# Neural-network predictions for possibly hypothetical materials

Compound & Space group & Case & Method & Remark & Result \\
\hline
tetragonal ZnSb$_2$O$_6$(100)/rhombohedral GeSb$_2$Te$_4$(0001) stack & - & - & ML-r2SCAN+rVV10 with HSE06 band edges & - & valence offset (film less substrate) -3.3 eV \\
junction between In$_x$Ga$_{1-x}$P (x = 0.125) and Al$_x$Ga$_{1-x}$As (x = 0.3125) (substrate: GaP(110)) & - & - & ML-HSE06 with spin–orbit coupling & this method failed a lab check & electron barrier from the first layer into the second -0.2 eV \\
Zr$_2$HfC$_3$ & P-3m1 & - & ML-r²SCAN & - & phonon-limited resistivity at 300 K 15 μΩ cm \\
(0 0 1)-oriented In$_2$PdY surface & Cmcm & - & ML-r²SCAN & - & work function 4.1 eV \\
Y$_2$GeTe$_4$ & C2/m & - & ML-r2SCAN+rVV10 & - & mean lattice thermal conductivity with one isotope of each element at 300 K by the Boltzmann equation in r2SCAN 0.9 W/(m K) \\
BaGaBO$_3$F$_2$ & P6$_3$/m & La$_\text{Ba}$ & ML-r2SCAN with HSE06 band edges & further charges may be stable & transition level above valence band (0/-1) 6.1 eV \\
BiRuO4 & P21/c & - & ML-r2SCAN and PBEsol+U & - & static permittivity 74 \\
In0.375Al0.625As/Si0.5Ge0.5 on Si0.25Ge0.75(110) & - & - & ML-HSE06 with spin–orbit coupling & this method failed a lab check & electron barrier from the first layer into the second 0.0 eV \\
In0.4375Ga0.5625P0.1875Sb0.8125/Hg0.0625Cd0.9375Se on GaSb(110) & - & - & ML-HSE06 with spin–orbit coupling & this method failed a lab check & electron barrier from the first layer into the second -0.5 eV \\
amorphous As28Te55Si17 & - & - & ML-r2SCAN+rVV10 & a learned potential made the glass & Young's modulus 19 GPa \\
1L-PdS$_2$ contacted by Mo(111) & - & - & ML-r2SCAN+rVV10 & - & unrelaxed work of separation 5.3 J/m² \\
Al$_2$CaSiN$_4$ & P2$_1$2$_1$2$_1$ & - & ML-r²SCAN & without LO-TO splitting & top optical phonon 959 cm-1 \\